Task: estimate the ML-r2SCAN+U result for LaTi(PO4)2 (C2).
Answer: Debye temperature from the mean phonon frequency 917 K